Predictions of a model fitted to DFT for materials that may not exist (not first-principles results)

With ML-r2SCAN+rVV10 shifted to the HSE06 gap, we obtain for triclinic Tl3Br3N2Cl2 in P-1 a birefringence Δn at long wavelengths of 0.28. With ML-r2SCAN+rVV10, we obtain for tetragonal InMnAg2Se4 in I-4 a vibrational free energy at 100 K of 14.0 meV atom⁻¹.